ML-r2SCAN+rVV10 gives the (1 1 0) face of orthorhombic Ba₂MgPd₂Al (space group No. 72) a vacuum work function of 2.3 eV.
ML-DFT-r2SCAN gives the (0 0 1) face of monoclinic Y₃Bi₂ (space group No. 12) a vacuum work function of 3.1 eV.
ML-DFT-r2SCAN gives the (1 0 1) face of orthorhombic Ho₂Ru₃Ge₅ (space group No. 72) a vacuum work function of 4.2 eV.
ML-DFT-r2SCAN gives the (30-31) surface of ZnCo3 (space group P63/mmc) a vacuum work function of 4.6 eV.
ML-DFT-r2SCAN gives the (1 1 0) face of orthorhombic Zr₄Hf₂Ge₅ (space group No. 72) a vacuum work function of 4.5 eV.
ML-DFT-r2SCAN predicts that the (211) surface of Nb4O3N (space group Pm-3n) has a vacuum work function of 3.6 eV.
ML-DFT-r2SCAN gives the (4 0 1̄) face of monoclinic BaV₂Sb₂ (space group No. 12) a vacuum work function of 3.4 eV.
ML-r2SCAN+rVV10 predicts that the (1 0 0) face of cubic vanadium(IV) telluride (VTe₂) (space group No. 205) has a vacuum work function of 4.8 eV.